Estimates, from a fitted model

Typical value at room temperature, ML-estimated ionization energy of Na3SmCl6: 8.77 eV
The room-temperature ML-estimated forbidden gap in Ga₀.₇₇In₀.₂₃As₀.₁₃₄Sb₀.₈₆₆ is 0.44 electron volts.
The ML-estimated hardness of CaCu₃Zr₄O₁₂ has a value of 5.1 GPa.
Among its properties, GaAgHgTe₃ (Cm) has an ML-estimated band gap of 0.72 eV.